* Ir$_{2}$FeB (space group R3m, rhombohedral): ML-r²SCAN+rVV10 Drude plasma frequency 4.7 eV
* DyZn$_{2}$C$_{2}$ (space group I4/mmm, tetragonal), (116) face: ML-DFT (r2SCAN) E$_{vac}$ − E$_{F}$ 3.5 eV
* TeAs$_{4}$CO$_{14}$ (space group C2/c, monoclinic), (100) face: ML-r²SCAN+rVV10 IP 8.1 eV
* Cr(110) on Sr-ended SrSnO3(010) (orthorhombic perovskite structure): ML-r²SCAN+rVV10 (remark: this method failed a lab check) work of separation (WoS) 1.2 J/m^2
* Sr$_{2}$TaO$_{4}$ (space group I4/mmm, tetragonal): ML-DFT (r2SCAN) Drude plasma frequency 3.1 eV
* a-SnO$_{2}$-GeO$_{2}$-WO$_{3}$ (35 mol% GeO$_{2}$ and 9 mol% WO$_{3}$, balance SnO$_{2}$): ML-r²SCAN+rVV10 (remark: a learned potential made the glass) material density 5.7 g cm⁻³
* ZnInAsSe (space group I2$_{1}$2$_{1}$2$_{1}$, orthorhombic), evaluated at temperature T = 300 K: ML-DFT (r2SCAN) lattice thermal conductivity without isotope scattering 10 W/m·K
* LaScMn$_{10}$ (space group Pmmm, orthorhombic): ML-DFT (r2SCAN) Drude plasma frequency 1.9 eV
* CaHf$_{2}$Nb$_{2}$Cr$_{4}$B$_{6}$ (space group Cmc2$_{1}$, orthorhombic), neutral chromium vacancy (V$_{\mathrm{Cr}}$), Cr-rich growth conditions: ML-DFT (r2SCAN) E$_{f}$ 2.0 eV
* VO2F (space group C2): ML-DFT (r2SCAN) hole effective mass 4 mₑ
* KLiF2 (space group C2/c): ML-DFT (r2SCAN) hole effective mass 12 mₑ
* BaRh$_{2}$SbAs (space group P4, tetragonal): ML-r²SCAN+rVV10 estimated bandgap 0.0 eV